Output of a DFT surrogate for known or invented materials (not simulated directly):

With ML-DFT-r2SCAN, we obtain for Sc2GeTeSe3 (Cc) an electron effective mass of 0.54 m₀. With ML-r2SCAN with HSE06 band edges, we obtain for InAlAs2(001) contacted by TiCo2Ga (remark: this method failed a lab check) an n-type barrier height of 0.45 eV. Calculations on a BaZr0.25Ti0.75O3/YSc0.5Lu0.5O3 heterostructure grown on BaSn0.5Ge0.5O3(001) with an ML model of a dielectric-dependent hybrid with spin–orbit coupling (remark: this method failed a lab check) yield an Ec(YSc0.5Lu0.5O3) - Ec(BaZr0.25Ti0.75O3) of 3.42 eV. With ML-DFT-r2SCAN, we obtain for the (112) surface of AuYb3O6 (I4_122) an IP of 5.78 eV. With ML-r2SCAN+rVV10, we obtain for the WB(110)–CuZn(110) interface (remark: this method failed a lab check) a work of separation of 3.01 J/m². With ML-r2SCAN+rVV10 with HSE06 band edges, we obtain for P4/mmm TaRu(101) on P42/mnm GeO2(100) (remark: this method failed a lab check) an n-type barrier height of -0.03 eV. With ML-r2SCAN+U, we obtain for V2ZrSr3O9 (C2) an electron effective mass of 1.19 m₀. Calculations on K3RbY3PuO14 (P-1) with ML-DFT-r2SCAN (remark: without LO-TO splitting) yield a highest phonon wavenumber at q = 0 (without LO–TO splitting) of 947 cm^-1. Calculations on a neutral oxygen vacancy defect in Hf2ZrO5 (P-1) (O-rich conditions) with ML-r2SCAN+U yield a defect formation energy of 6.41 eV. With an ML model of a dielectric-dependent hybrid with spin–orbit coupling, we obtain for a SrSn0.75Ge0.25O3/K0.5Na0.5SbO3 heterostructure grown on PrScO3(001) (remark: this method failed a lab check) an Ec(K0.5Na0.5SbO3) - Ec(SrSn0.75Ge0.25O3) of -1.87 eV. Calculations on C14Ag10N4O6Zn (P-1) with ML-r2SCAN+rVV10 yield a B0 of 45.6 GPa. With ML-r2SCAN with HSE06 band edges, we obtain for ScNiGa2 on AlN(0001) (remark: this method failed a lab check) an n-type barrier height of 2.81 eV. With ML-DD-RSH-CAM, we obtain for Nb on Hf's site in MgHfN2 (I41/amd) (remark: further charges may be stable) a trap level Et − Ev (+1/0) of 1.80 eV. Calculations on amorphous B62Nb33Ta5 with ML-DFT-r2SCAN (remark: a learned potential made the glass) yield a density (d) of 7.43 g cm⁻³. With ML-r2SCAN+rVV10, we obtain for Nb3Se4 (I4/m) a heat of formation of -0.96 eV atom⁻¹. With ML-r2SCAN+rVV10 with HSE06 band edges, we obtain for ThNi2(0001)/SrCu2O2(100) (remark: this method failed a lab check) an n-type barrier height of 1.55 eV. With ML-r2SCAN+rVV10, we obtain for (Y2O3)0.408(SrO)0.462(La2O3)0.131 glass (remark: a learned potential made the glass) a density (d) of 5.02 g cm⁻³. With ML-r2SCAN with HSE06 band edges, we obtain for magnesium on the lithium site in WLi4O5 (P-1) (under the most favorable growth conditions for the defect) (remark: further charges may be stable) a defect formation energy E^f for a mid-gap Fermi level of -1.15 eV. With ML-DFT-r2SCAN, we obtain for TlFr4F5 (I4) a static dielectric constant ε0 of 11.6. Calculations on K2PdN4O12 (P2_1/c) with ML-DFT-r2SCAN yield an electron effective mass of 22.6 m₀. Calculations on Zr2Lu2O7 (Fd-3m) with ML-DFT-r2SCAN yield an electron effective mass of 0.65 m₀. With ML-r2SCAN with HSE06 band edges, we obtain for bromine on the tellurium site in CaCsGeTe3 (P-31m) (remark: further charges may be stable) a trap level Et − Ev (+1/0) of 1.26 eV. Calculations on BaSn(PO4)2 (C2/m) with ML-DFT-HSE06 yield a heat of formation of -2.50 eV atom⁻¹. With ML-r2SCAN+rVV10, we obtain for CeCs2Br6 (Fm-3m) an electron effective mass of 30 m₀.